Approximate values: calculated results with some random noise added.

For a system consisting of the interface of CaₓPb₁₋ₓSnO₃ (x = 0.5) with BaₓSr₁₋ₓTiO₃ (x = 0.5) grown on SrTiO₃(001), the approximate dielectric-dependent hybrid with spin–orbit coupling Ev(Ca₀.₅Pb₀.₅SnO₃) - Ev(Ba₀.₅Sr₀.₅TiO₃) is about 0.5 eV.
Going by approximate r²SCAN, the pairing energy for (Ga_Al–Zn_Al) (q = -1) formed from Ga_Al (q = 0) + Zn_Al (q = -1) (positive if bound) for Ga on Al's site next to Zn on Al's site in alpha-Al2O3 (R-3c) should be -0.05 eV.
Within approximate r2SCAN+rVV10 with HSE06 band edges, the Ev(WSi₂N₄) - Ev(MgAl₂Se₄) for MgAl2Se4 on WSi2N4 (remark: this method failed a lab check: barrier for holes) comes to -0.1 eV.
Turning to interstitial As (Asᵢ) diffusion in ordered ferroelectric HfZrO₄ (Pc, 1- charge state), the approximate HSE06 migration barrier Em in the [0 0 1] direction amounts to 0.50 eV.
In the case of tetragonal MgH₂ (101) covered by monoclinic Ta₂Te₃ (201̄) (remark: this method failed a lab check: a barrier's change between two metals on one substrate), the Schottky barrier Φp from approximate r2SCAN+rVV10 with HSE06 band edges is about 2.2 eV.
Property: highest TS energy among impurity hops; system: Ti migration by the vacancy mechanism in CoSi2 (Fm-3m, fluorite-type, on Co's site, paired with a vacancy of Co); approximate r²SCAN value: 2.42 eV.
For the migration barrier Em in the [0 0 1] direction for interstitial B (Bᵢ) diffusion in orthorhombic Si₂N₂O (Cmc2₁, 3+ charge state), the approximate HSE06 value is 1.81 eV.
The trap depth Ec − Et (-1/-2) for Ga_Al-V_Al in Al1 N1 (remark: Ga_Al–v_Al can rearrange into a lower defect), according to approximate HSE06, is 3.28 eV.
Result for Ru migration by the vacancy mechanism in TiC (Fm-3m, rock-salt, on Ti's site, paired with a vacancy of Ti) (remark: The search reached its limit of time before it had tried every likely hop, so a lower path is likelier than usual; The C atoms round a vacancy of Ti can bond to each other in many ways, of which a search meets only some), approximate r²SCAN level, 3D migration barrier: about 5.40 eV.
If you need the rigid work of separation for largely disordered VZr in contact with HfO₂, with 7 interfacial O atoms per nm² (remark: a learned potential made the glass), approximate r²SCAN gives about 3.47 J m⁻².
For reference, the approximate HSE06 energy change on moving from the main interface site to an interstitial site in the interface for O in an interfacial interstitial site of the GaP/Si(001) heterostructure (1.69×10¹⁴ cm⁻²) is about 0.0 eV.
The energy change on moving the impurity from bulk silicon to the interface that approximate r²SCAN assigns to the Ge/Si(001) heterojunction with Pb on an interfacial Ge or Si site (0.84×10¹⁴ cm⁻²) is about -0.01 eV.
For the pairing energy for (C_Si–Sc_Si) (q = 0) formed from C_Si (q = 0) + Sc_Si (q = 0) (positive if bound) for C on Si's site next to Sc on Si's site in 4H-SiC (P63mc), the approximate r²SCAN value is about 0.87 eV.
